# Values estimated by a neural network for real and hypothetical materials

| Formula | Space group | Theory | Result |
|---|---|---|---|
| K5CeTiS8 | P6_3, #173 | ML-r²SCAN | r2SCAN electronic dielectric constant 4.52 |
| BaCO3 | P-6c2 | ML-HSE06 | ε∞ 2.57 |